Q: What does ML-r2SCAN, averaged at 300 K, over all directions give for Ag2CdGeS4 (Pmn21)?
A: The avg. m<sub>h</sub>* is 1.01 m_0.

Q: What does ML-r²SCAN give for Ca<sub>4</sub>ZrTi<sub>3</sub>Si<sub>4</sub>O<sub>20</sub> (P-1)?
A: The hole effective mass is 4.7 m_0.

Q: What does ML-r²SCAN give for Li4RaAs2 (R-3m)?
A: The hole effective mass is 0.63 m_0.

Task: estimate the ML-r²SCAN result for LaNbIr<sub>2</sub>Sb<sub>2</sub> (Pmn2<sub>1</sub>).
Answer: hole effective mass 0.81 m_0

Task: estimate the ML-r2SCAN+rVV10 result for CsKGeSeS<sub>2</sub> (C2/m).
Answer: hole effective mass 2.09 m_0

Task: estimate the ML-r²SCAN result for Rb<sub>2</sub>LaInO<sub>4</sub> (P-3m1).
Answer: hole effective mass 4.0 m_0

Task: estimate the ML-r2SCAN+rVV10 result for CuAuGeSe<sub>3</sub> (P1).
Answer: hole effective mass 0.73 m_0

Q: What does ML-r²SCAN give for AcScUO<sub>6</sub> (P-31c)?
A: The hole effective mass is 2.42 m_0.

Task: estimate the ML-r²SCAN result for CsNaTiF6 (Pbcm).
Answer: hole effective mass 18.4 m_0

Task: estimate the ML-r²SCAN result for NaHf2Sc6In2N11 (R3m).
Answer: hole effective mass 0.80 m_0

Task: estimate the ML-r2SCAN+rVV10 result for Ca<sub>3</sub>Be<sub>5</sub>Hg<sub>2</sub>P<sub>5</sub>F<sub>5</sub> (P2<sub>1</sub>).
Answer: hole effective mass 0.56 m_0

Task: estimate the ML-r²SCAN result for Zn4Ta2O9 (P-1).
Answer: hole effective mass 3.05 m_0

Q: What does ML-r2SCAN+rVV10 give for Li<sub>2</sub>TeI<sub>6</sub> (R-3)?
A: The hole effective mass is 1.80 m_0.

Q: What does ML-r²SCAN give for SrCaCd<sub>2</sub>F<sub>8</sub> (I-4m2)?
A: The hole effective mass is 4.9 m_0.

Task: estimate the ML-r²SCAN result for Sr<sub>2</sub>ZnAsN (P2<sub>1</sub>/m).
Answer: hole effective mass 0.318 m_0

Q: What does ML-r²SCAN give for Mg<sub>2</sub>ZrPt (F-43m)?
A: The hole effective mass is 0.73 m_0.